Surrogate-model predictions

{"compound": "monoclinic HfO2", "system": "extra, interstitial Ni atom beside P in place of one O atom", "method": "surrogate HSE06", "remark": "shallow levels aren't counted", "ε(+3/+1) referenced to the valence band edge [eV]": 2.15}